# A fitted model's guesses for known or invented materials (not simulated directly)

Bi1 Ca2 F1 [P2₁/c, #14], hydrogen atom occupying a fluorine lattice site (H(F)) by ML-HSE06 hybrid DFT (remark: further charges may be stable) -> acceptor ionization energy (0/-) 0.45 eV